Approximate values: calculated results with some random noise added.

If you need the impurity segregation energy from the bulk for In_Si at the a-Ti0.50Si0.50/Si contact (sample 15, plane 2, site 4, neighbours: 1 Ti, 4 Si), approximate r2SCAN (Ansatz, on VASP's structure, spin orbit: False) gives -1.0 eV.
In the approximate r2SCAN (Ansatz, on a learned potential's structure, mesh ang: 32) description of a Σ3(112) boundary in tungsten containing an interstitial nitrogen impurity at site 1, the segregation energy normalized by the number of defects is -1.9 eV.
The approximate HSE value of the donor ionization energy (+1/0) for the Si–Y complex (Si_{Hf}–Y_{Hf}) in monoclinic HfO2 (remark: the host may rearrange around Si_Hf–Y_Hf(+1)) is 5.16 eV.
The entry for R-3m LiRhO2(0001) on P-4m2 Si3Ge(210) [diamond structure (310)] records the approximate r2SCAN+rVV10 with HSE06 band edges valence band offset (LiRhO2 relative to Si3Ge) as -1.5 eV.
In approximate HSE, the pairing energy for neutral defects (isolated defects minus complex) associated with the Ag–Ga complex (Ag_{Zn}–Ga_{Zn}) in ZnO is 1.93 eV.
The [0 0 1] migration barrier that approximate r²SCAN assigns to Zr interstitial migration in β-Si3N4 (charge state +2, unpaired electrons: 2) is about 0.65 eV.
For the Si-site tin dopant surrounded by 4 Ti and 3 Ge within amorphous Ti0.62(Si,Ge)0.38 in contact with Si0.5Ge0.5 (site 1, sample 3), the approximate HSE06+SOC impurity segregation energy from the bulk is 0.2 eV.
In this work, the trap level Et − Ev (+2/0) for the As–F complex (As_{Si}–F_{i}) in 4H-SiC at the approximate r²SCAN level is about 0.34 eV.
Within the approximate HSE06+SOC approximation, the conduction band offset (Si0.96875Ge0.03125 relative to Ge) for the junction between Ge and Ge0.03125Si0.96875, (110) orientation, at the in-plane lattice constant of Si0.25Ge0.75 takes the value -0.42 eV.
In the case of Pnma YScO3(001) on P-43m Cu3NbSe4(110), the work of separation from approximate r2SCAN+rVV10 is about 0.80 J m-2.
